# ML estimates for materials that may not exist

| Crystal | Space group | System | Method | Remark | Result |
|---|---|---|---|---|---|
| Al$_{0.125}$Ga$_{0.875}$As$_{0.625}$P$_{0.375}$/AlAs grown on GaAs(001) | - | - | ML-HSE06 with spin–orbit coupling | this method failed a lab check | electron barrier from the first layer into the second -0.17 eV |
| CaCuO2 | R-3m | at 300 K | ML-DFT (r2SCAN) | - | isotopically pure lattice thermal conductivity 14.4 W/(m K) |